# Learned estimates of DFT results for possibly hypothetical materials (not simulated directly)

Calculations on MgPtF6 in R-3 with ML-r2SCAN meta-GGA (remark: without LO-TO splitting) yield a top zone-centre optical mode of 624 1/cm.
With ML-r2SCAN+rVV10, we obtain for monoclinic Ca3H8K2 in C2/m (remark: without LO-TO splitting) a top zone-centre optical mode of 1188 1/cm.